Output of a DFT surrogate for materials that may not exist (not calculations)

| formula | method | remark | result |
|---|---|---|---|
| β-Al1.25In0.5Ga0.25O3/β-AlIn0.5Ga0.5O3 on β-Al0.75In0.5Ga0.75O3(−201) | an ML model of a dielectric-dependent hybrid + spin-orbit coupling | this method failed a lab check | valence-band offset (β-Al₁.₂₅In₀.₅Ga₀.₂₅O₃ minus β-AlIn₀.₅Ga₀.₅O₃) -0.1 eV |
| β-Al₀.₂₅In₀.₂₅Ga₁.₅O₃/β-(AlₓIn₁₋ₓ)₂O₃ (x = 0.75) heterojunction, (001) orientation, at the in-plane lattice constant of β-AlGaO₃ | an ML model of a dielectric-dependent hybrid + spin-orbit coupling | this method failed a lab check | valence-band offset (β-Al₀.₂₅In₀.₂₅Ga₁.₅O₃ minus β-Al₁.₅In₀.₅O₃) 0.3 eV |
| PbSnO3/Ba0.5Sr0.5ZrO3 on SrHfO3(001) | an ML model of a dielectric-dependent hybrid + spin-orbit coupling | this method failed a lab check | valence-band offset (PbSnO₃ minus Ba₀.₅Sr₀.₅ZrO₃) 0.9 eV |
| LaₓBi₁₋ₓScO₃ (x = 0.5)/LaₓBi₁₋ₓGaO₃ (x = 0.5) heterojunction, (001) orientation, at the in-plane lattice constant of PrScO₃ | an ML model of a dielectric-dependent hybrid + spin-orbit coupling | this method failed a lab check | valence-band offset (La₀.₅Bi₀.₅ScO₃ minus La₀.₅Bi₀.₅GaO₃) 0.2 eV |
| Sr0.5Pb0.5Hf0.25Sn0.75O3/SrZrO3 on SrSnO3(001) | an ML model of a dielectric-dependent hybrid + spin-orbit coupling | this method failed a lab check | valence-band offset (Sr₀.₅Pb₀.₅Hf₀.₂₅Sn₀.₇₅O₃ minus SrZrO₃) 1.1 eV |
| β-Al₀.₅In₀.₂₅Ga₁.₂₅O₃/β-AlₓIn₁₋ₓGaO₃ (x = 0.5) heterojunction, (010) orientation, at the in-plane lattice constant of β-Al₀.₂₅In₀.₅Ga₁.₂₅O₃ | an ML model of a dielectric-dependent hybrid + spin-orbit coupling | this method failed a lab check | valence-band offset (β-Al₀.₅In₀.₂₅Ga₁.₂₅O₃ minus β-Al₀.₅In₀.₅GaO₃) -0.1 eV |
| β-Ga₂O₃/β-(AlₓGa₁₋ₓ)₂O₃ (x = 0.125) heterojunction, (001) orientation, at the in-plane lattice constant of β-Al₀.₇₅In₀.₂₅GaO₃ | an ML model of a dielectric-dependent hybrid + spin-orbit coupling | this method failed a lab check | valence-band offset (β-Ga₂O₃ minus β-Al₀.₂₅Ga₁.₇₅O₃) 0.0 eV |
| β-AlₓIn₁₋ₓGaO₃ (x = 0.5)/β-Ga₂O₃ heterojunction, (−201) orientation, at the in-plane lattice constant of β-Ga₂O₃ | an ML model of a dielectric-dependent hybrid + spin-orbit coupling | this method failed a lab check | valence-band offset (β-Al₀.₅In₀.₅GaO₃ minus β-Ga₂O₃) 0.4 eV |
| KTaO3/LaAl0.25Sc0.75O3 on SrTiO3(001) | an ML model of a dielectric-dependent hybrid + spin-orbit coupling | this method failed a lab check | valence-band offset (KTaO₃ minus LaAl₀.₂₅Sc₀.₇₅O₃) -0.3 eV |
| β-AlInₓGa₁₋ₓO₃ (x = 0.25)/β-AlₓIn₁₋ₓGaO₃ (x = 0.5) heterojunction, (−201) orientation, at the in-plane lattice constant of β-Al₀.₇₅Ga₁.₂₅O₃ | an ML model of a dielectric-dependent hybrid + spin-orbit coupling | this method failed a lab check | valence-band offset (β-AlIn₀.₂₅Ga₀.₇₅O₃ minus β-Al₀.₅In₀.₅GaO₃) -0.5 eV |
| AgTaO₃/SrSnₓTi₁₋ₓO₃ (x = 0.5) heterojunction, (001) orientation, at the in-plane lattice constant of SrTiO₃ | an ML model of a dielectric-dependent hybrid + spin-orbit coupling | this method failed a lab check | valence-band offset (AgTaO₃ minus SrSn₀.₅Ti₀.₅O₃) 1.0 eV |
| Sr0.5Pb0.5ZrO3/SrSnO3 on Ba0.5Sr0.5Sn0.25Ge0.75O3(001) | an ML model of a dielectric-dependent hybrid + spin-orbit coupling | this method failed a lab check | valence-band offset (Sr₀.₅Pb₀.₅ZrO₃ minus SrSnO₃) 1.7 eV |